Calculated results with some random noise added

approximate HSE06 predicts that magnesium on the gallium site next to a missing gallium atom in wurtzite GaN (remark: Mg_Ga–v_Ga can rearrange into a lower defect) has a transition level above valence band (-1/-2) of 1.92 eV.

approximate HSE06 predicts that a vacant O site beside C in place of one Al atom in α-Al2O3 (remark: a lower state of C_Al–v_O(+4) may be missing; C_Al–v_O(+4) may not be converged; C_Al–v_O(+3) may not be converged; C_Al–v_O can rearrange into a lower defect) has a E(+4/+3) − E_VBM of 0.67 eV.

approximate HSE06 predicts that the Ge_La-Zr_La complex in hexagonal La2O3 (remark: Ge_La–Zr_La(0) has rearranged away from the named sites; the host may rearrange around Ge_La–Zr_La(0)) has a transition level above valence band (0/-2) of 3.81 eV.

approximate HSE06 gives N on O's site next to interstitial Li in monoclinic HfO2 a +3/+2 ionization level above the VBM of 1.66 eV.

approximate HSE06 gives the La-on-Zr substitution paired with C substituting for O at nearest-neighbour distance in HfZrO4 [Pc] (an ordered alloy) a ε(-1/-3) above the valence band maximum of 3.45 eV.

approximate HSE06 gives the 1NN complex of a vacancy left by a missing Be atom with a vacancy left by a missing Be atom in wurtzite BeO [P63mc] (remark: v_Be–v_Be(+2) can rearrange into a lower defect; v_Be–v_Be(+1) can rearrange into a lower defect; the host may rearrange around v_Be–v_Be(+1); v_Be–v_Be can rearrange into a lower defect) a ε(+2/+1) above the valence band maximum of -0.2 eV.

approximate HSE06 predicts that a magnesium atom occupying a boron site beside magnesium on the boron site in h-BN [P63/mmc] (remark: the host may rearrange around Mg_B–Mg_B(+1); Mg_B–Mg_B can rearrange into a lower defect) has a +1/0 level relative to the VBM of 0.54 eV.